These calculated values have been blurred a little, so none is exact

formula & symmetry & case & functional & remark & result \\
\hline
diamond-cubic carbon & - & hydrogen hopping between interstitial positions, 1- charge state & approximate HSE06 & - & energy barrier for three-dimensional migration 2.14 eV \\
Sc2O3 & Ia-3 & Ag migration by the interstitial mechanism, bixbyite, charge +1 & approximate r2SCAN & - & energy barrier for three-dimensional migration 1.56 eV \\
α-quartz germanium oxide & - & platinum hopping between interstitial positions, 2+ charge state & approximate r2SCAN & - & migration barrier E_m in the [0 0 1] direction 1.14 eV \\
wurtzite beryllia & - & phosphorus hopping between interstitial positions, 5+ charge state & approximate r2SCAN & In r2SCAN another form that isn't compact lies up to 0.1 eV below the one that the barrier counts from & energy barrier for migration within the (0 0 1) plane 3.02 eV \\